| crystal | space group | system | method | remark | result |
|---|---|---|---|---|---|
| (11-20)-oriented A-type Sm2O3 surface | - | - | ML-r2SCAN | 4f levels left out | ionization potential 4.85 eV |
| Ti3S5 | P1 | - | ML-HSE06 | - | estimated band gap 0.29 eV |
| glassy Al2O3-SiO2-Ga2O3 (34.8 mol% Al2O3 and 16.7 mol% Ga2O3, balance SiO2) | - | - | ML-r²SCAN+rVV10 | a learned potential made the glass | mass density 3.21 g/cm³ |
| glassy As9S12Ti79 | - | - | ML-r²SCAN+rVV10 | a learned potential made the glass | Young's modulus E 119 GPa |
| Y2MnRhO6 | P-1 | - | ML-r2SCAN | - | shear modulus G 68 GPa |
| ZnBe4Se5 | C2 | - | an ML model of an optimally tuned hybrid with spin-orbit coupling | - | estimated band gap 4.10 eV |
| Ca3ScAlSb4 | P21 | neutral point defect V_Sb, Sb-rich chemical potentials | ML-r2SCAN | - | formation energy 2.92 eV |
| MgI2(01-11) (P-3m1) on top of ZrS3(001) (P21/m) | - | - | ML-r²SCAN+rVV10 with HSE06 band edges | - | band offset VBM(film) − VBM(substrate) 0.24 eV |
| PbV(PO4)2 | C2/m | - | ML-r²SCAN+U | - | electron effective mass 7.5 mₑ |
| LiAlCd2Mo2S9 | P-1 | - | ML-r²SCAN and r²SCAN+rVV10 | - | high-frequency dielectric constant ε∞ 6.41 |
| glassy B2O3-SiO2-GeO2 (31.6 mol% B2O3 and 17.1 mol% GeO2, balance SiO2) | - | - | ML-r²SCAN with HSE06's shift | a learned potential made the glass; this method failed a lab check | estimated Tauc bandgap Eg 6.67 eV |
| junction between Ba0.5Pb0.5Hf0.5Ti0.5O3 and AgSbO3 grown on KTa0.25Nb0.75O3(001) | - | - | an ML model of a dielectric-dependent hybrid with spin–orbit coupling | this method failed a lab check | band offset CBM(second layer) − CBM(first layer) -2.72 eV |
| IrGa/GaSb(110) stack | - | - | ML-r²SCAN with HSE06 band edges | this method failed a lab check | Schottky barrier Φn 0.32 eV |
| Ti2CCl2/monolayer α-In2Se3 (octahedral In down) junction | - | - | ML-r²SCAN+rVV10 | - | energy per unit area to separate the interface into unrelaxed slabs 0.24 J m-2 |
| (10-12)-oriented Ca2CdS3 surface | P-3m1 | - | ML-r2SCAN | - | ionization potential 5.20 eV |
| Si2TeO3 | Cm | point defect N_O | ML-HSE06 | further charges may be stable | (+1/0) charge transition level above the VBM 0.03 eV |
| (210)-oriented NbCoP surface | Pnma | - | ML-RPBE | - | E_ads of CH3 (RPBE) 0.40 eV |
| Fe3AlC2 | P63/mmc | (10-12) surface | ML-r2SCAN | - | work function Φ 4.45 eV |
| Pd7MgAs2 | Pmmm | Pd migration by the vacancy mechanism, path: the easiest | ML-r²SCAN on a learned potential's paths | - | barrier height for migration 0.79 eV |
| (0001)-oriented TmCo12B6 surface | R-3m | - | ML-r2SCAN | - | work function Φ 4.25 eV |
| Ti(10-11)/monolayer PtSe2 junction | - | - | ML-r²SCAN+rVV10 with HSE06 band edges | this method failed a lab check | Schottky barrier Φn 1.68 eV |
| (10-11)-oriented Ca3Sn surface | P63/m | - | ML-r2SCAN | - | γ_surf 0.63 J m-2 |
| YSb(100) (Fm-3m) grown on GeO2(101) (P42/mnm), fit 2 | - | - | ML-r²SCAN+rVV10 | this method failed a lab check | ideal work of separation 1.35 J m-2 |
| Tl5LaS4 | C2/m | - | ML-HSEsol | - | estimated band gap 1.05 eV |
| CaGe2O5 | P-1 | point defect La_Ca | ML-DD-RSH-CAM | further charges may be stable | (+1/0) charge transition level above the VBM 5.99 eV |
| NaV(HPO4)2 | P-1 | - | ML-r²SCAN+U | - | electron effective mass 12.8 mₑ |
| crystalline NbC/amorphous HfO2 interface | - | - | ML-r2SCAN | a learned potential made the glass; this method failed a lab check | effective work function 4.10 eV |
| Na2HgSI2 | Cmc21 | (001) surface | ML-r²SCAN+rVV10 | - | γ_surf 0.21 J m-2 |
| double-layer CoS | - | - | ML-r²SCAN+rVV10 | this method failed a lab check | W_sep 0.412 J m-2 |
| Zn2GaO2N | Cmc21 | point defect S_N | ML-r²SCAN with HSE06 band edges | further charges may be stable | (+1/0) charge transition level above the VBM 2.65 eV |
| Al3Sn2F17 | Cm | - | ML-r2SCAN | - | direction-averaged phonon thermal conductivity of the isotopically pure crystal at 300 K from the Boltzmann transport equation with r2SCAN 3.4 W m-1 K-1 |
| La2MgCu4In3 | P1 | - | ML-r2SCAN | - | enthalpy of formation -0.31 eV per atom |